Predictions of a model fitted to DFT for possibly hypothetical materials (not simulated directly):

* Cd(0001)/TaB(111): ML-r2SCAN+rVV10 (remark: this method failed a lab check) interfacial cleavage energy 2.00 J m⁻²
* V(110)/Sr-terminated SrZrO₃(101): ML-r2SCAN+rVV10 (remark: this method failed a lab check) interfacial cleavage energy 1.51 J m⁻²
* Ba(110) on IrSi(010) (MnP structure): ML-r2SCAN+rVV10 (remark: this method failed a lab check) interfacial cleavage energy 2.52 J m⁻²
* Tl(0001) on TeO2(101) (paratellurite structure): ML-r2SCAN+rVV10 (remark: this method failed a lab check) interfacial cleavage energy 0.44 J m⁻²
* NiAl(110) on CdF2(110) (fluorite structure): ML-r2SCAN+rVV10 (remark: this method failed a lab check) interfacial cleavage energy 1.37 J m⁻²
* Ir(111)/Sn-terminated Zr₂SnC(0001): ML-r2SCAN+rVV10 (remark: this method failed a lab check) interfacial cleavage energy 3.62 J m⁻²
* Zn(0001) on BaO(001) (rock salt structure): ML-r2SCAN+rVV10 (remark: this method failed a lab check) interfacial cleavage energy 0.82 J m⁻²
* Os(0001)/LaGaO₃(120): ML-r2SCAN+rVV10 (remark: this method failed a lab check) interfacial cleavage energy 1.61 J m⁻²
* Nb(110)/Mg-terminated KMgF₃(001): ML-r2SCAN+rVV10 (remark: this method failed a lab check) interfacial cleavage energy 0.61 J m⁻²
* In(101)/graphite-structured C(0001): ML-r2SCAN+rVV10 (remark: this method failed a lab check) interfacial cleavage energy 0.38 J m⁻²
* Cu(111)/SnO₂(110): ML-r2SCAN+rVV10 (remark: this method failed a lab check) interfacial cleavage energy 1.61 J m⁻²
* TiN(001)/B₂O₃(011̄1): ML-r2SCAN+rVV10 (remark: this method failed a lab check) interfacial cleavage energy 0.40 J m⁻²
* Pd(111)/NiGe(111): ML-r2SCAN+rVV10 (remark: this method failed a lab check) interfacial cleavage energy 3.35 J m⁻²
* AgMg(110) on Ta-ended TaN(10−11) (tungsten carbide structure): ML-r2SCAN+rVV10 (remark: this method failed a lab check) interfacial cleavage energy 2.68 J m⁻²
* CuZn(110)/NiSi₂(110): ML-r2SCAN+rVV10 (remark: this method failed a lab check) interfacial cleavage energy 2.49 J m⁻²
* Cr(110) on BeO(11−20) (wurtzite structure): ML-r2SCAN+rVV10 (remark: this method failed a lab check) interfacial cleavage energy 1.11 J m⁻²